Estimates, from a fitted model

For each compound: ML-estimated effective mass [m0]; ML-estimated energy gap [eV]
Rb3P | 0.183, 0.9
TbAgS2 | 0.492, 2.2
TbTeCl | 0.63, 1.8
As0.04P0.96 | 0.385, 0.51
Ba4SeAs2 | 0.430, 1.1
ClF | 3.02, 3.7
Cd1.45In1.1Ti0.18Sn0.27O4 | 0.234, 3.2
ZnBi4S7 | 0.240, 1.1
Ba4Bi6O13 | 0.62, 2.7
Ag4P2O7 | 0.67, 3.2
CdBr | 0.309, 2.7
Cs2IrBr6 | 2.81, 1.4
NaAl4NO9 | 2.48, 4.7
PrAlCdS4 | 0.60, 3.0
monoclinic Cs2Mo1.94Se0.06MgO8 (C2/m) | 6.5, 4.2
BeSnAs2 | 0.283, 1.2
Hg2As2O5 | 0.58, 3.0
Li3YTi2O7 | 2.44, 4.0
Ba3SrO4 | 0.58, 4.2
Sr6O5Se | 0.488, 4.1
Cd1.45Ga0.06In1.04Sn0.45O4 | 0.197, 2.9
Ba0.1Zn0.9Se | 0.169, 2.5
Tl3SbTe3 | 0.250, 0.71
CsSe | 0.81, 2.0
S1.59NiSe0.41 | 1.59, 0.35
Ce2Br3 | 5.6, 1.2
Pb0.6Sn0.4Se | 0.055, 0.10
orthorhombic Ge0.6Mn0.4O (Pnma) | 0.82, 2.5
RbTlCl2 | 0.63, 4.2
Cd1.15In1.3Ga0.4Sn0.15O4 | 0.216, 3.1
SbBr5 | 0.484, 2.2
Al5TlS8 | 0.79, 3.4